A fitted model's guesses for possibly hypothetical materials (not simulated directly):

[ML-r²SCAN+rVV10 with HSE06 band edges] I4/mmm Gd₂BiO₂ (101) contact on Fm-3m KH (110) (remark: this method failed a lab check; 4f levels left out): n-type Schottky barrier = 1.44 eV